Surrogate-model predictions

Compound  Functional  Remark  Work of separation [J/m²]
tetragonal Ba4Sb2O(001) on top of cubic C(110)  surrogate r²SCAN+rVV10  -  1
CsCl-type TmTl(111) on top of rhombohedral InSe(0001)  surrogate r²SCAN+rVV10  this method failed a lab check: work of separation  1.43
P63/mmc Ta4AlC3(0001) on Pm-3m ScPt3(111)  surrogate r²SCAN+rVV10  -  4.92
tetragonal Ta3B2(110) on top of SiO2(101) (I-42d)  surrogate r²SCAN+rVV10  this method failed a lab check: work of separation  2.89
P63/mmc Ru(0001) on Pm-3n V3Sn(111)  surrogate r²SCAN+rVV10  -  5.01
CsCl-type NdCd(110) on top of bcc W(111)  surrogate r²SCAN+rVV10  -  3.26
hexagonal NiAs(10-10) on top of hexagonal Mg(10-11)  surrogate r²SCAN+rVV10  -  2
tetragonal Pd4Se(100) on top of MAX-phase Zr2InN(0001)  surrogate r²SCAN+rVV10  -  4.77
monoclinic In2Ge2O7(010) on top of rhombohedral AgInO2(01-12)  surrogate r²SCAN+rVV10  -  1.42
C2/m Nb2Se(001) on Im-3m Mo(110)  surrogate r²SCAN+rVV10  -  2.64
C15 NdPt2(110) on top of tetragonal Nb5Se4(100)  surrogate r²SCAN+rVV10  -  1.38
tetragonal Hf2Si(101) on top of fcc Al(110)  surrogate r²SCAN+rVV10  -  3.09
rhombohedral YOF(0001) on top of cubic TbNiSb(100)  surrogate r²SCAN+rVV10  -  0.68
tetragonal Sn(100) on top of bcc Mo(110)  surrogate r²SCAN+rVV10  -  3.28
antifluorite Na2Te(111) on top of tetragonal ZrO2(100)  surrogate r²SCAN+rVV10  -  0.61
P21/m TaSe3(001) on R-3c AlF3(11-20)  surrogate r²SCAN+rVV10  this method failed a lab check: work of separation  0.19
L12 ScRh3(110) on top of tetragonal AlGaAs2(100) [zincblende (110)]  surrogate r²SCAN+rVV10  this method failed a lab check: work of separation  3.42
orthorhombic Mo2C(101) on top of fcc Ag(100)  surrogate r²SCAN+rVV10  -  2.65
L12 ThRh3(110) on top of orthorhombic InS(101)  surrogate r²SCAN+rVV10  this method failed a lab check: work of separation  2.39
antiperovskite Ti3InN(110) on top of tetragonal Mo3B2(201)  surrogate r²SCAN+rVV10  -  4.61
orthorhombic Ag3AsS4(010) on top of tetragonal Bi2O2Se(101)  surrogate r²SCAN+rVV10  -  0.44
tetragonal ZrH2(101) on top of rhombohedral BaNiF6(11-20)  surrogate r²SCAN+rVV10  this method failed a lab check: work of separation  3.7
cubic ZrMo2(111) on top of cubic TiIr3(110)  surrogate r²SCAN+rVV10  -  5.78
Pm-3m CoAl(110) on Im-3m Cr(100)  surrogate r²SCAN+rVV10  -  3.58